Surrogate-model predictions

compound; symmetry; system; method; remark; result
baddeleyite (zirconia); -; Sr–Ba defect pair (SrZr–BaZr); surrogate HSE06; shallow levels aren't counted; E(4−/2−) - E_VBM 2.21 eV
monoclinic HfZrO₄ (HZO); #7; Li–Al defect pair (LiHf–AlZr), long-range-ordered alloy; ML-estimated HSE06; shallow levels aren't counted; E(4−/2−) - E_VBM 2 eV
orthorhombic HfO₂ (hafnium oxide); #29; Ti–Ca defect pair (TiHf–CaHf); estimated HSE06; shallow levels aren't counted; E(4−/3−) - E_VBM 5.57 eV
diamond cubic silicon; -; Na–Cl defect pair (Naᵢ–Clᵢ); surrogate HSE06; shallow levels aren't counted; E(0/+) - E_VBM 0.86 eV
2H-WSe2; P63/mmc; Ga on W's site next to Ga on W's site; ML-HSE06; shallow levels aren't counted; E(3−/2−) - E_VBM 1.24 eV
β-silicon nitride; #176; Na–vacancy defect pair (Naᵢ–V_N); surrogate HSE06; shallow levels aren't counted; E(0/2+) - E_VBM 1.87 eV
wurtzite gallium nitride; -; Li–La defect pair (LiGa–LaGa); surrogate HSE06; shallow levels aren't counted; E(−/0) - E_VBM 0.9 eV
2H-aluminum nitride; -; vacancy–N defect pair (VAl–NAl); surrogate HSE06; shallow levels aren't counted; E(0/+) - E_VBM 1.64 eV
molybdenite (molybdenum disulfide); #194; Mn–Na defect pair (Mnᵢ–Na_Mo); surrogate HSE06; shallow levels aren't counted; E(−/0) - E_VBM 0.63 eV
zinc-blende GaAs; F-43m; Si on As's site next to interstitial vanadium (V, which isn't a vacancy); ML-predicted HSE06; shallow levels aren't counted; E(0/+) - E_VBM 0.75 eV